Estimated by a model fitted to DFT

crystal	method	work of separation [J/m²]
P$_2$O$_5$(100)/ScF$_3$(110)	ML-r²SCAN+rVV10	0.5
V$_3$Ge(110)/Mg(0001)	ML-r²SCAN+rVV10	2.3